Predictions of a model fitted to DFT for materials that may not exist

Ga2Mg3P8Sn3Sr (P21/c, no. 14), V_Ga | ML-DFT-HSE06 (remark: further charges may be stable) | trap level E_t − E_v (0/+1) 0.67 eV
O9Se2W(010) surface (P21/c, no. 14), from the bulk band edges | ML-r²SCAN+rVV10 | ionization energy 9.58 eV